Estimated by a model fitted to DFT

With estimated r2SCAN+rVV10, we obtain for I4/mcm CuAl2(110) on Fm-3m Ir(110) a work of separation of 5.48 J/m².

Calculations on orthorhombic CaZrO3(010) on top of tetragonal Cu2ZnSnSe4(100) with estimated r2SCAN+rVV10 yield a work of separation of 0.56 J/m².

Calculations on cubic NbO(100) on top of orthorhombic PdP2O6(010) with estimated r2SCAN+rVV10 (remark: this method failed a lab check: work of separation) yield a work of separation of 1.92 J/m².

With estimated r2SCAN+rVV10, we obtain for hexagonal SrPd5(10-10) on top of fcc Au(110) a work of separation of 2.77 J/m².

With estimated r2SCAN+rVV10, we obtain for cubic PbSe(111) on top of cubic PbS(111) a work of separation of 1.06 J/m².

Calculations on orthorhombic BaTiO3(010) on top of tetragonal Sr3Ti2O7(001) with estimated r2SCAN+rVV10 yield a work of separation of 0.73 J/m².

With estimated r2SCAN+rVV10, we obtain for hexagonal Ti(10-10) on top of orthorhombic Nb2C(100) a work of separation of 4.74 J/m².

With estimated r2SCAN+rVV10, we obtain for R-3c LaCuO3(11-20) on Fm-3m ThN(100) a work of separation of 5.16 J/m².

Calculations on tetragonal Ti5Si4(001) on top of tetragonal SrHCl(001) with estimated r2SCAN+rVV10 (remark: this method failed a lab check: work of separation) yield a work of separation of 0.52 J/m².

Calculations on fcc Pb(100) on top of C15 NdPt2(110) with estimated r2SCAN+rVV10 yield a work of separation of 1.98 J/m².

Calculations on Im-3m V(100) on Cmcm Hf3AlN(021) with estimated r2SCAN+rVV10 yield a work of separation of 4.05 J/m².

With estimated r2SCAN+rVV10, we obtain for Fm-3m K2S(111) on P63/mmc SrAgP(0001) a work of separation of 0.81 J/m².

With estimated r2SCAN+rVV10, we obtain for Pnma PdSi(011) on P4/nmm LaOF(101) (remark: this method failed a lab check: work of separation) a work of separation of 1.1 J/m².

Calculations on half-Heusler ZrCoBi(110) on top of pyrite-type RuTe2(100) with estimated r2SCAN+rVV10 yield a work of separation of 1.79 J/m².

Calculations on cubic LaMg2(100) on top of orthorhombic ScGe(010) with estimated r2SCAN+rVV10 yield a work of separation of 1.45 J/m².

With estimated r2SCAN+rVV10, we obtain for FeB-type ZrGe(001) on top of orthorhombic BaZnOS(011) (remark: this method failed a lab check: work of separation) a work of separation of 1.4 J/m².

With estimated r2SCAN+rVV10, we obtain for tetragonal CrO2(100) on top of tetragonal Ta2B(001) a work of separation of 3.77 J/m².

With estimated r2SCAN+rVV10, we obtain for Fm-3m Pd(100) on P213 FeSi(100) (remark: this method failed a lab check: work of separation) a work of separation of 4.27 J/m².

With estimated r2SCAN+rVV10, we obtain for Ti(0001) on TaC(001) (rock salt structure) (remark: this method has passed no lab check, and failed one on pairs that react) a work of separation of 3.95 J/m².

With estimated r2SCAN+rVV10, we obtain for Ir(111) bonded to TiC(110) (remark: this method has passed no lab check, and failed one on pairs that react) a work of separation of 5.09 J/m².

With estimated r2SCAN+rVV10, we obtain for hexagonal Ti2AlC(0001) on top of rock-salt HoS(100) a work of separation of 2.32 J/m².

Calculations on hexagonal Cd(10-11) on top of tetragonal NbP(101) with estimated r2SCAN+rVV10 yield a work of separation of 1.88 J/m².

Calculations on orthorhombic V3B4(001) on top of rhombohedral MgCN2(11-20) with estimated r2SCAN+rVV10 (remark: this method failed a lab check: work of separation) yield a work of separation of 1.92 J/m².

With estimated r2SCAN+rVV10, we obtain for Pnma HfSi(001) on F-43m CuCl(110) (remark: this method failed a lab check: work of separation) a work of separation of 1.77 J/m².